ML-r²SCAN gives the InGaP$_2$(001)–ScIn$_3$ interface an interfacial energy of 0.2 J m-2.
ML-r²SCAN predicts that the 4H-SiC(000-1)–VPd$_2$ interface has an interfacial energy of 1.1 J m-2.